Surrogate-model predictions for known or invented materials

With ML-DFT-r2SCAN, we obtain for Ca3Lu2Al6Mo9O42 [Pmma] an estimated E_gap of 3.85 eV.
Calculations on a tetragonal NbAs(001)/monoclinic Ag2SiS3(10-1) junction with ML-r2SCAN+rVV10 (remark: this method failed a lab check) yield a work of interfacial separation of 2.36 J/m².
Calculations on CuSc2InS4 [I-42m] (at 300 K) with ML-DFT-r2SCAN yield a kL (no isotope scattering) of 1.53 W m-1 K-1.
With ML-DFT-r2SCAN, we obtain for amorphous SiO2/HfO2 with an oxide layer of 75% Zr and 25% Ba (remark: a learned potential made the glass; this method failed a lab check; the HfO2 is largely crystalline) a ΔVth of -0.530 V.
With ML-DFT-HSE06, we obtain for Ca6CrO8 [R3] an estimated E_gap of 2.64 eV.
With ML-DFT-r2SCAN, we obtain for ordered Mg0.25Zn0.75As4 [P21] an average lattice thermal conductivity κL at 300 K without isotope scattering (Boltzmann transport equation, r2SCAN) of 2.99 W m-1 K-1.
Calculations on a-SnGeS (atomic ratio Sn:Ge:S = 9:84:7) with ML-r2SCAN+rVV10 (remark: a learned potential made the glass) yield a gravimetric density of 5.29 g/cm^3.
Calculations on Y3Ni3Ga8 [Immm] with ML-DFT-r2SCAN yield an estimated E_gap of 0.00 eV.